Machine-learning estimates, not calculations

Cmcm CsCuO(110) on R-3m RbTmO2(0001); surrogate r2SCAN+rVV10; work of separation: 0.6 J/m²
hexagonal TaB2(10-12)/orthorhombic ZnGeN2(100) interface; surrogate r2SCAN+rVV10 (remark: this method failed a lab check: work of separation); work of separation: 2.51 J/m²